{"compound": "AlP₀.₃₇₅As₀.₆₂₅/Al₀.₈₁₂₅Ga₀.₁₈₇₅As₀.₆₂₅Sb₀.₃₇₅ interface, strained to InP (110)", "method": "ML-HSE06 with spin–orbit coupling", "remark": "this method failed a lab check", "electron barrier from the first layer into the second [eV]": 0.45}
{"compound": "In0.375Ga0.625As0.375P0.625/AlAs0.6875P0.3125 on AlAs0.5625P0.4375(110)", "method": "ML-HSE06 with spin–orbit coupling", "remark": "this method failed a lab check", "electron barrier from the first layer into the second [eV]": -0.18}
{"compound": "In0.25Ga0.75As0.5625P0.4375/Al0.6875Ga0.3125As on GaAs(001)", "method": "ML-HSE06 with spin–orbit coupling", "remark": "this method failed a lab check", "electron barrier from the first layer into the second [eV]": 0.26}
{"compound": "Ga₀.₅In₀.₅As/Sn₀.₁₂₅Si₀.₈₇₅ interface, strained to In₀.₁₂₅Ga₀.₈₇₅As (110)", "method": "ML-HSE06 with spin–orbit coupling", "remark": "this method failed a lab check", "electron barrier from the first layer into the second [eV]": 0.03}
{"compound": "Si0.59375Ge0.28125Sn0.125/Ge0.875Sn0.125 on Ge(001)", "method": "ML-HSE06 with spin–orbit coupling", "remark": "this method failed a lab check", "electron barrier from the first layer into the second [eV]": 0.16}
{"compound": "Al₀.₉₃₇₅In₀.₀₆₂₅Sb/Mg₀.₁₂₅Zn₀.₈₇₅Te interface, strained to In₀.₈₇₅Al₀.₁₂₅As (110)", "method": "ML-HSE06 with spin–orbit coupling", "remark": "this method failed a lab check", "electron barrier from the first layer into the second [eV]": 0.28}
{"compound": "In₀.₁₈₇₅Ga₀.₈₁₂₅As₀.₂₅P₀.₅₆₂₅Sb₀.₁₈₇₅/ZnTe interface, strained to InP (001)", "method": "ML-HSE06 with spin–orbit coupling", "remark": "this method failed a lab check", "electron barrier from the first layer into the second [eV]": 0.93}
{"compound": "AlAs0.75P0.25/AlAs0.5625P0.4375 on GaAs(001)", "method": "ML-HSE06 with spin–orbit coupling", "remark": "this method failed a lab check", "electron barrier from the first layer into the second [eV]": -0.09}